These calculated values have been blurred a little, so none is exact

{"compound": "HfO2", "space_group": "Pca21", "system": "Sc on Hf's site next to interstitial H", "method": "approximate HSE06", "(+/0) defect level above the top of the valence band [eV]": 0.61}
{"compound": "3C-SiC", "system": "phosphorus at the silicon position adjacent to a vacancy on the carbon sublattice", "method": "approximate HSE06", "(3+/2+) defect level above the top of the valence band [eV]": 0}
{"compound": "wurtzite AlN", "space_group": "P6_3mc", "system": "germanium at the aluminum position adjacent to a vacancy on the aluminum sublattice", "method": "approximate HSE06", "(+/0) defect level above the top of the valence band [eV]": 0.8}
{"compound": "ordered Hf0.5Zr0.5O2", "space_group": "Pc", "system": "carbon at the oxygen position adjacent to strontium at the hafnium position, atomically ordered alloy", "method": "approximate HSE06", "(3-/4-) defect level above the top of the valence band [eV]": 4.05}
{"compound": "rutile (TiO2)", "system": "vacancy on the oxygen sublattice adjacent to the hydrogen interstitial", "method": "approximate HSE06", "remark": "sensitive to the host's soft mode; v_O–H_i(+3) may not be converged; the atom fills the vacancy", "(3+/+) defect level above the top of the valence band [eV]": 2.64}
{"compound": "hexagonal La2O3", "system": "germanium at the lanthanum position adjacent to nitrogen at the oxygen position", "method": "approximate HSE06", "(3+/2+) defect level above the top of the valence band [eV]": 1.75}
{"compound": "2H-WSe2", "system": "molybdenum at the tungsten position adjacent to a vacancy on the tungsten sublattice", "method": "approximate HSE06", "(2-/3-) defect level above the top of the valence band [eV]": 1.68}
{"compound": "wurtzite GaN", "space_group": "P6_3mc", "system": "carbon at the gallium position adjacent to carbon at the gallium position", "method": "approximate HSE06", "(3+/2+) defect level above the top of the valence band [eV]": 0.13}
{"compound": "c-Si", "system": "substitutional platinum adjacent to substitutional selenium", "method": "approximate HSE06", "(+/0) defect level above the top of the valence band [eV]": 1.2}
{"compound": "alpha-Al2O3", "space_group": "R-3c", "system": "chlorine at the oxygen position adjacent to a vacancy on the aluminum sublattice", "method": "approximate HSE06", "remark": "Cl_O–v_Al can rearrange into a lower defect", "acceptor ionization energy (0/-) [eV]": 1.93}
{"compound": "rutile SnO2", "space_group": "P42/mnm", "system": "In on Sn's site next to N on O's site", "method": "approximate HSE06", "remark": "at or just beyond a band edge in HSE06", "(-/2-) defect level above the top of the valence band [eV]": 2.71}
{"compound": "zinc-blende GaAs", "space_group": "F-43m", "system": "gallium-on-arsenic antisite adjacent to a vacancy on the arsenic sublattice", "method": "approximate HSE06", "remark": "Ga_As–v_As can rearrange into a lower defect", "(2+/+) defect level above the top of the valence band [eV]": -0.12}
{"compound": "alpha-quartz SiO2", "space_group": "P3221", "system": "N on O's site next to interstitial Cu", "method": "approximate HSE06", "remark": "the host may rearrange around N_O–Cu_i(-2)", "(0/2-) defect level above the top of the valence band [eV]": 6.94}
{"compound": "2H-MoS2", "system": "oxygen at the sulfur position adjacent to the hydrogen interstitial", "method": "approximate HSE06", "(+/0) defect level above the top of the valence band [eV]": 0.67}
{"compound": "cubic Sc2O3", "system": "nitrogen at the oxygen position", "method": "approximate HSE06", "(4+/2+) defect level above the top of the valence band [eV]": 1.7}
{"compound": "MgO", "space_group": "Fm-3m", "system": "gallium at the magnesium position adjacent to nitrogen at the oxygen position", "method": "approximate HSE06", "(+/0) defect level above the top of the valence band [eV]": 1.23}